Properties predicted by machine learning for real and hypothetical materials

Q: What does ML-DFT-r2SCAN give for a (1 0 -1) slab of BNa3Te3 [C2/c]?
A: The surface energy is 0.18 J/m².

Task: estimate the ML-DFT-r2SCAN result for Mg2RhRuO8 [Cmmm] (remark: without LO-TO splitting).
Answer: highest zone-center phonon frequency 767 cm⁻¹

Task: estimate the ML-DFT-r2SCAN result for CaZnSi2N4 [I-4].
Answer: shear modulus 79 GPa

Task: estimate the ML-r2SCAN+rVV10 with HSE06 band edges result for Bi(01-12) (R-3m) on top of BiOF(001) (P4/nmm) (remark: this method failed a lab check).
Answer: electron barrier 0.81 eV

Task: estimate the ML-r2SCAN+rVV10 result for P21/c La2SiO5(010) on Fd-3m Si(111) (remark: this method failed a lab check).
Answer: work of separation 1.38 J/m²

Task: estimate the ML-DFT-r2SCAN result for a-SiO2/(Al,V)O_x/a-HfO2 (Al:V = 75:25 in the interlayer) (remark: a learned potential made the glass; this method failed a lab check; the HfO2 is largely crystalline).
Answer: threshold shift 0.123 V

Task: estimate the ML-r2SCAN with hybrid band edges, after melting in r2SCAN result for the amorphous B0.6Ti0.4O1.7/Ge interface (remark: this method failed a lab check).
Answer: electron barrier 1.89 eV

Q: What does ML-DFT-r2SCAN give for Na3OsH7 [Fmm2]?
A: The mean electron effective mass is 0.70 electron masses.

Task: estimate the ML-r2SCAN+rVV10 with HSE06 band edges result for PdAs2(100) (Pa-3) on top of GaN(11-20) (P6_3mc), fit 2 (remark: this method failed a lab check).
Answer: electron barrier 1.12 eV

Task: estimate the ML-r2SCAN+rVV10 result for amorphous Zn–Ge–Zr–O (42.2 at.% Zn, 3.3 at.% Ge, 1.9 at.% Zr and 52.6 at.% O) (remark: a learned potential made the glass).
Answer: Young's modulus 89 GPa

Q: What does ML-r2SCAN+rVV10 give for the (10-1) surface of Rb4TiSSe3 [P21]?
A: The ionization potential is 3.69 eV.

Task: estimate the ML-DFT-r2SCAN result for a-SiO2/(Th,Ra)O_x/a-HfO2 (Th:Ra = 50:50 in the interlayer) (remark: a learned potential made the glass; this method failed a lab check; the HfO2 is largely crystalline).
Answer: threshold shift -0.796 V

Q: What does ML-DFT-r2SCAN give for Sc5Cu4Ga [P4/mmm]?
A: The estimated band gap is 0.00 eV.

Q: What does ML-DFT-r2SCAN give for Si(001) covered by Pd5B2, with interfacial C?
A: The interface energy is 0.39 J/m².

Task: estimate the ML-HSE06 + SOC result for the Si0.1875Ge0.8125/Si0.46875Ge0.53125 interface on Si0.25Ge0.75(001) (remark: this method failed a lab check).
Answer: hole barrier from the first layer into the second 0.20 eV

Q: What does ML-r2SCAN+rVV10 give for CaS(100) (Fm-3m) on a Cu(110) (Fm-3m) substrate, fit 2 (remark: this method failed a lab check)?
A: The work of separation is 1.18 J/m².